Estimates, from a fitted model

Columns: ML-estimated direct gap [eV]; ML-estimated bandgap [eV]
Si0.97In0.03 (Fd-3m): 1.4, 0.97
MgCrO3: 1.9, 1.36
RuSi3As3: 1.5, 1.33
SrDyAgSe3: 2.4, 2.14
Si0.1Sn0.93Te: 0.24, 0.33
Ga2Se2.45Te0.55: 2.3, 2.03
CeClSe: 2.1, 2.10
GeS0.41Se0.59: 1.3, 1.33
KNd4SbS8: 2.5, 2.22
AsCuGa2Te2 (I-4m2): 1.0, 1.04
YbCuO2: 2.7, 3.31
Cs3Sb2Pd2Se5: 1.9, 1.45
NdSCl: 3.1, 2.90
Sn0.93Sb0.07S2 (P-3m1): 2.5, 2.06
Cd2GaAgSe4: 1.6, 1.44
Li2PtC2: 1.3, 1.18
NaIn0.567B5.103: 1.6, 1.52
SrNbAgSe3: 1.1, 0.95
V3Ag2SeS6: 0.37, 0.43
Gd6Ga2NiS13: 2.0, 2.07
Ba0.4Sr0.6NiS2: 1.0, 0.61
Cs2AgBiH1.48I4.52: 1.9, 1.55
CeAgI4: 2.2, 2.85
Al1.4Ga0.6O3 (#167): 7.7, 7.45
Na2NiC2: 1.5, 1.47
CaYbTlSe3: 1.1, 1.59
Rb2PdP2: 1.8, 1.40
KScCl4: 5.4, 4.92
(HfH3NH3)3Bi2I9: 1.9, 1.27
Tb2AgI7: 3.0, 3.12
Rb2NaBiBr6 (#225): 3.4, 2.51
AlIrP: 1.3, 1.00